compound; method; remark; formation energy relative to the pure elements [eV/atom]
amorphous Na0.57Zr0.43Ox; ML-r2SCAN+rVV10; a learned potential made the glass; -2.91
amorphous Ni0.72N0.13W0.08Si0.07; ML-r²SCAN; a learned potential made the glass; -0.01
Au0.58Mo0.29P0.13 glass; ML-r²SCAN; a learned potential made the glass; 0.05
amorphous indium potassium oxynitride (In0.59K0.41O0.979N0.074); ML-r2SCAN+rVV10; a learned potential made the glass; -1.70
amorphous Fe0.78N0.22 (2.433 g/cc); ML-r2SCAN+rVV10; a learned potential made the glass; 0.19
amorphous W56Mn44 oxide; ML-r2SCAN+rVV10; a learned potential made the glass; -2.14
Fe0.59Zr0.41 glass; ML-r²SCAN; a learned potential made the glass; 0.04
amorphous Ga49Zn36Sb15 oxide; ML-r2SCAN+rVV10; a learned potential made the glass; -1.81